| Compound | Space group | Case | Method | Result |
|---|---|---|---|---|
| Mg6NiAg5 | I4mm | (112) surface | an ML model of the study of adsorption in HSE06 (starting from r2SCAN's structures) | energy of adsorption of CO from the Heyd–Scuseria–Ernzerhof (HSE06) functional -1.39 eV |
| PrNi4Ga | Cmmm | (041) surface | ML-RPBE | RPBE ΔE_ads(*S) -2.44 eV |
| chalcopyrite BeSnP2 | - | (110) face | an ML model of the study of adsorption in HSE06 (starting from r2SCAN's structures) | energy of adsorption of NH3 from the Heyd–Scuseria–Ernzerhof (HSE06) functional -1.28 eV |
| monoclinic Mg2Sn3O8 | C2/m | (31-1) face | an ML model of the study of adsorption in HSE06+D4 (starting from r2SCAN's structures) | hydrogen adsorption energy E_ads at the HSE06-D4 level -0.31 eV |
| cubic Mo3Co | Pm-3n | (111) face | ML-r2SCAN | ΔE_F* (r2SCAN) -1.93 eV |
| tetragonal Lu2GeO4Si2 | I4/mmm | (001) face | ML-RPBE | RPBE ΔE_ads(*Cl) -1.42 eV |
| Nb4SiC2 | Cmcm | (130) surface | ML-RPBE | E_ads of CO (RPBE) -1.93 eV |
| orthorhombic MoAlGe | Fdd2 | (111) face | ML-RPBE | E_ads of OOH (RPBE) 2.69 eV |
| orthorhombic Sr3Zn4 | Cmcm | (111) face | ML-r2SCAN | E_ads of CO (r2SCAN) -1.22 eV |
| OsPtSi | F-43m | (111) surface | ML-r2SCAN | E_ads of NH3 (r2SCAN) -1.23 eV |
| Sc6Ge | C2/m | (101) surface | an ML model of the study of adsorption in HSE06 (starting from r2SCAN's structures) | adsorption energy E_ads of H at the HSE06 level -1.30 eV |
| orthorhombic ScTi4N6 | Cmcm | (010) face | ML-RPBE | E_ads of OH (RPBE) -0.90 eV |
| rhombohedral Zr2Ta9HgW | R-3m | (10-11) face | an ML model of the study of adsorption in HSE06 (starting from r2SCAN's structures) | adsorption energy E_ads of H at the HSE06 level -1.15 eV |
| rhombohedral Y2Mg2Sn2Te | R3m | (11-20) face | ML-RPBE | RPBE ΔE_ads(*H) -0.19 eV |
| BaAl4 | I4/mmm | (112) surface | an ML model of the study of adsorption in HSE06 (starting from r2SCAN+rVV10's structures) | adsorption energy E_ads of S at the HSE06 level -1.92 eV |
| cubic RhNi3 | Pm-3m | (111) face | ML-RPBE | E_ads of CO (RPBE) -1.58 eV |
| trigonal Hf12Al9Fe2Mo | P-3m1 | (10-10) face | ML-RPBE | E_ads of CH3 (RPBE) -0.02 eV |
| orthorhombic ZnAlB6 | Cmce | (111) face | an ML model of the study of adsorption in HSE06+D4 (starting from r2SCAN's structures) | hydrogen adsorption energy E_ads at the HSE06-D4 level -1.13 eV |
| trigonal CaMgTa2V2W4 | P-3m1 | (01-13) face | ML-RPBE | RPBE ΔE_ads(*O) -2.54 eV |
| hexagonal CoSi2 | P6/mmm | (10-11) face | ML-RPBE | RPBE ΔE_ads(*H) -0.28 eV |
| Li3Cu9Bi3P | P4/mmm | (117) surface | an ML model of the study of adsorption in HSE06+D4 (starting from r2SCAN's structures) | ΔE_ads(CO) at the HSE06-D4 level -0.96 eV |
| monoclinic Y2CrNiSi2C | Cm | (20-1) face | ML-RPBE | E_ads of CO (RPBE) -1.50 eV |
| monoclinic Zr5WC6 | C2/m | (31-1) face | ML-BEEF-vdW, on RPBE's structures | energy of adsorption Ead of oxygen at the BEEF-vdW level -0.23 eV |
| tetragonal Ti3Ge2 | P4/mbm | (211) face | an ML model of the study of adsorption in HSE06+D4 (starting from r2SCAN's structures) | ΔE_ads(CO) at the HSE06-D4 level -2.90 eV |
| orthorhombic Cu2FeSeS2 | Cmc21 | (110) face | an ML model of the study of adsorption in HSE06 (starting from r2SCAN's structures) | adsorption energy E_ads of H at the HSE06 level -0.10 eV |
| PdSi3 | P31m | (10-10) surface | ML-RPBE | E_ads of CO (RPBE) -0.44 eV |
| orthorhombic YIrSi | Pnma | (101) face | ML-RPBE | RPBE ΔE_ads(*H) -0.72 eV |
| trigonal AgSbSe2 | P3121 | (10-14) face | an ML model of the study of adsorption in HSE06+D4 (starting from r2SCAN+rVV10's structures) | oxygen adsorption energy E_ads at the HSE06-D4 level 1.82 eV |
| orthorhombic V6Ge5 | Ibam | (011) face | ML-r2SCAN | ΔE_F* (r2SCAN) -1.96 eV |
| monoclinic Rh3Al2Si4 | C2 | (001) face | ML-r2SCAN | ΔE_C* (r2SCAN) 3.13 eV |
| tetragonal Cu8Pt | I4/mmm | (301) face | ML-RPBE | RPBE ΔE_ads(*S) -1.11 eV |
| orthorhombic AcInO3 | Pnma | (121) face | ML-RPBE | RPBE ΔE_ads(*O) 2.15 eV |